Rough figures, taken from calculations and perturbed at random.

At the approximate HSE06 level, the impurity energy at the interface relative to the Ge interior for Sn substituting for Ge or Si at the Ge/Si(001) heterointerface (1.69×10¹⁴ per cm²) is 0.02 eV.
[approximate r²SCAN] The dopant energy at the interface relative to that in bulk In$_{0.5}$Ga$_{0.5}$P for Cd substituting for Al, Ga or In at the In$_{0.5}$Al$_{0.5}$P/In$_{0.5}$Ga$_{0.5}$P(001) interface (0.78×10¹⁴ per cm²) is about -0.04 eV.
The approximate r²SCAN result for the dopant energy at the interface relative to that in bulk GaAs of the GaAs/Ge(001) heterojunction with H incorporated interstitially at the interface (0.78×10¹⁴ per cm²) (remark: another sort of site lies lower) is about -0.5 eV.
This section concerns interstitial Cu at the Al$_{0.25}$Ga$_{0.75}$N/GaN(0001) interface (2.85×10¹⁴ per cm²), whose dopant energy at the interface relative to that in bulk Al$_{0.25}$Ga$_{0.75}$N in approximate r²SCAN is about -0.07 eV.
According to approximate r²SCAN, the dopant energy at the interface relative to that in bulk In$_{0.25}$Ga$_{0.75}$As for Sc_Ga or Sc_In at the In$_{0.25}$Ga$_{0.75}$As/GaAs(001) interface (1.56×10¹⁴ per cm²) equals 0.03 eV.
Note on the Si$_{0.75}$Ge$_{0.25}$/Si(001) heterojunction with H incorporated interstitially at the interface (1.69×10¹⁴ per cm²) (remark: the alloy is an ordered stand-in): dopant energy at the interface relative to that in bulk Si$_{0.75}$Ge$_{0.25}$ with approximate r²SCAN is 0.0 eV.
If you need the dopant energy at the interface relative to that in bulk In$_{0.5}$Al$_{0.5}$As for interfacial As-site S in the In$_{0.5}$Al$_{0.5}$As/In$_{0.5}$Ga$_{0.5}$As(001) heterostructure (0.72×10¹⁴ per cm²), approximate r²SCAN gives 0.0 eV.
If you need the impurity energy at the interface relative to the Ge interior for Cu as an interstitial at the interface of Ge on Si(110) (1.59×10¹⁴ per cm²) (remark: another sort of site lies lower), approximate HSE06 gives -0.3 eV.
The approximate HSE06 impurity energy at the interface relative to the Si interior for Li_i at the Ge/Si(110) heterointerface (1.59×10¹⁴ per cm²) is 0.0 eV.
